# Properties predicted by machine learning for possibly hypothetical materials

ML-r²SCAN+rVV10 run on monoclinic Ca(H2AsO2)2 (C2/c, monoclinic) finished: effective mass of electrons = 1.59 mₑ
ML-r²SCAN+rVV10 run on Fm-3m Ag(111) on Fm-3m TiN(100) (remark: this method failed a lab check) finished: interfacial work of separation = 1.29 J/m^2
ML-r2SCAN meta-GGA run on rhombohedral ZrSnO3 (R-3, rhombohedral), (01-12) facet finished: specific surface energy = 0.55 J/m^2
ML-r2SCAN meta-GGA run on KrF2 (P42/mnm) finished: high-frequency dielectric constant ε∞ (r2SCAN) = 2.65
ML-r²SCAN with HSE06's shift run on amorphous In33Ge41Se26 (remark: a learned potential made the glass; this method failed a lab check) finished: predicted Eg (Tauc) = 0.31 eV
ML-r2SCAN meta-GGA run on Sr2Co2GeC (Immm), (001) surface finished: E_vac − EF = 2.01 eV
ML-r²SCAN with HSE06 band edges run on RhGe contact to β-Ga2O3(-201) (remark: this method failed a lab check) finished: Schottky barrier Φn = 0.59 eV
ML-HSE06 hybrid DFT run on hexagonal BiNb4Se8 (P63/mmc, hexagonal) finished: predicted Eg = 0.00 eV
ML-r²SCAN+rVV10 run on cubic CuInCr4Te8 (F-43m, cubic), (110) facet finished: specific surface energy = 0.68 J/m^2
ML-r²SCAN with HSE06's shift run on amorphous (MgO)0.919(Y2O3)0.081 (remark: a learned potential made the glass; this method failed a lab check) finished: predicted Eg (Tauc) = 4.52 eV
ML-r²SCAN and r²SCAN+rVV10 run on ZnCdS2 (R3m) finished: static εr = 8.9
ML-HSE06 hybrid DFT run on monoclinic TlFeF4 (C2/c, monoclinic), (010) facet, from the bulk band edges finished: ionisation energy = 7.32 eV
ML-r2SCAN meta-GGA run on Zr5Ge3 contact to AlSb(001) finished: energy per unit interface area = 0.63 J/m^2
ML-r²SCAN+rVV10 with HSE06 band edges run on MoO3(100) (Pnma)/AgAlSe2(101) (I-42d) interface finished: VBO (MoO3 relative to AgAlSe2) = -2.54 eV
ML-r²SCAN+rVV10 run on orthorhombic MgAl3NOF12 (Pmm2, orthorhombic) finished: bulk modulus = 72 GPa
ML-HSE06 + spin-orbit coupling run on In0.875Ga0.125As/In0.1875Al0.8125As0.5P0.5 on In0.9375Al0.0625P(001) (remark: this method failed a lab check) finished: CBO (In0.1875Al0.8125As0.5P0.5 relative to In0.875Ga0.125As) = 0.71 eV
ML-DD-RSH-CAM run on monoclinic Cu2CdSiSeS3 (Cm, monoclinic), Cr atom occupying a Cu lattice site (remark: further charges may be stable) finished: (+/0) charge transition level above the VBM = 1.68 eV
ML-r2SCAN meta-GGA run on tetragonal Li2CrGa2Ni13Rh2 (P4/nmm, tetragonal) finished: predicted Eg = 0.00 eV
ML-r²SCAN+rVV10 run on amorphous (La2O3)0.342(Al2O3)0.325(ZrO2)0.333 (remark: a learned potential made the glass) finished: E = 102 GPa
ML-r²SCAN+rVV10 run on F-43m GaN(110) on Pbcn CaNb2O6(100) (remark: this method failed a lab check) finished: interfacial work of separation = 1.17 J/m^2
ML-r2SCAN meta-GGA run on aluminum containing dissolved mercury at 750 kelvin finished: Gibbs free energy of grain boundary segregation = -0.42 eV
ML-r2SCAN meta-GGA run on amorphous (SnO2)0.651(Ga2O3)0.143(SiO2)0.206 (remark: a learned potential made the glass) finished: total dielectric constant (electronic + ionic) = 11.8
ML-r²SCAN+rVV10 run on Ir(100) (Fm-3m) on top of CuGaSe2(101) (I-42d), coincidence cell 2 (remark: this method failed a lab check) finished: interfacial work of separation = 2.42 J/m^2
ML-HSE06 on a learned potential's paths run on triclinic Zr7GeO16 (P1, triclinic), Ge vacancy diffusion, ion charge: 2, path: the easiest finished: migration energy ΔEm = 2.40 eV
ML-r²SCAN+rVV10 with HSE06 band edges run on TaO2(100) (P42/mnm)/RbTmO2(10-14) (R-3m) interface (remark: this method failed a lab check; 4f levels left out) finished: Schottky barrier Φn = 1.99 eV
ML-r²SCAN+rVV10 with HSE06 band edges run on VTe2–single-layer ZrSe2 interface (remark: this method failed a lab check) finished: Schottky barrier Φn = 0.24 eV
ML-r2SCAN meta-GGA run on monoclinic strontium aluminum fluoride (P21/c, monoclinic), (011) facet finished: specific surface energy = 0.57 J/m^2
ML-r²SCAN with HSE06 band edges run on trigonal Tl2VO4 (P-3m1, trigonal), Mo atom occupying a vanadium lattice site (remark: further charges may be stable) finished: (0/−) charge transition level above the VBM = 2.95 eV
ML-r2SCAN meta-GGA run on amorphous SiO2/HfO2 interface modified by an oxide layer of 50 at.% Ba and 50 at.% Ga on a cation basis (remark: a learned potential made the glass; this method failed a lab check; the HfO2 is largely crystalline) finished: threshold voltage shift ΔVth = -0.747 V
ML-r²SCAN+rVV10 run on monoclinic La3Pd4Al7 (C2/m, monoclinic), (112) facet finished: E_vac − EF = 3.70 eV
ML-r²SCAN+rVV10 run on rhombohedral CaYTeSe (R3m, rhombohedral) finished: formation enthalpy = -1.93 eV per atom
ML-r²SCAN on a learned potential's paths run on hexagonal K2HfO3 (P63/mcm, hexagonal), Hf vacancy diffusion, ion charge: 3, path: the easiest finished: migration energy ΔEm = 2.86 eV